{"formula": "Al2Fe2Ni3O9", "sg": "No. 21", "xc": "ML-r2SCAN", "bulk elastic modulus [GPa]": 205}